Values estimated by a neural network for real and hypothetical materials.

We ran ML-HSE06+SOC on an Al0.6875In0.3125Sb/In0.0625Al0.6875Ga0.25As0.5625Sb0.4375 heterostructure on a (001) InP substrate (remark: this method failed a lab check) and found that its E_c(In0.0625Al0.6875Ga0.25As0.5625Sb0.4375) - E_c(In0.3125Al0.6875Sb) is 0.15 eV.
When Y2ScRuGa3Ge2 (P4/mmm) is calculated with ML-r2SCAN, the plasma energy is 2.89 eV.